Machine-learning estimates, not calculations

crystal; method; work of separation [J m⁻²]
Fm-3m Au(100) on C2/m NbSb2(20-1); estimated r2SCAN+rVV10; 1.77
hexagonal YGa2(11-20) on top of orthorhombic ZrSi2(010); estimated r2SCAN+rVV10; 2.84
monoclinic Nb6C5(11-1) on top of orthorhombic CuSe2(010); estimated r2SCAN+rVV10; 3.09
Im-3m W(100) on R32 Ni3Se2(10-11); estimated r2SCAN+rVV10; 3.24